Estimated by a model fitted to DFT

crystal  symmetry  system  method  remark  result
2H-WS2  -  Cl_S–Co_i pair  ML-DFT-HSE06  -  binding energy Eb for neutral defects (energy released on pairing) 0.33 eV
zinc-blende GaAs  F-43m  K_Ga–Sn_Ga pair  ML-DFT-HSE06  -  binding energy Eb for neutral defects (energy released on pairing) 1.28 eV
InGaZnO4  P2/m  W_Ga–Co_i pair, ordered alloy structure  ML-estimated DFT-HSE06  shallow levels aren't counted  charge-state transition level (4+/3+) referenced to the VBM 1.61 eV
AlAs  F-43m  diffusion of interstitial Ge, zinc-blende, neutral  ML-DFT-r2SCAN  -  migration barrier 0.87 eV
wurtzite AlN  P63mc  Sr on Al's site next to Y on Al's site  ML-predicted DFT-HSE06  -  binding energy Eb for Sr_Al[−] + Y_Al[0] ⇌ (Sr_Al-Y_Al)[−] (energy released on pairing) -0.04 eV
HfSiO4  I41/amd  Sc migration by the interstitial mechanism, zircon-type, charge +3  ML-predicted DFT-r2SCAN  -  migration barrier 0.8 eV
BN  P63/mmc  diffusion of interstitial Co, hexagonal, +1 charge state  estimated DFT-r2SCAN  -  migration barrier 0.18 eV
alpha-quartz SiO2  -  Sc_Si–Na_i pair  ML-DFT-HSE06  -  binding energy Eb for Fermi level in the middle of the gap (energy released on pairing) 1.32 eV